Values estimated by a neural network for materials that may not exist (not calculations).

According to ML-r²SCAN, a MoSc/amorphous HfO2 stack, interfacial oxygen 2 nm⁻² (remark: a learned potential made the glass; this method failed a lab check) has an effective gate work function φm,eff of 3.42 eV. At the ML-r²SCAN level, the (100) surface of SrPd2Ga (Pmmn) shows a H adsorption energy (r2SCAN) of -0.57 eV. At the ML-r²SCAN level, the (110) face of Y8AuGe5 (I-4) shows a workfunction of 3.33 eV. At the ML-r2SCAN with HSE06 band edges level, substitutional W on the Sb site in Ba2YSbO6 (Fm-3m) (remark: further charges may be stable) shows a (+/0) charge transition level above the VBM of 3.94 eV.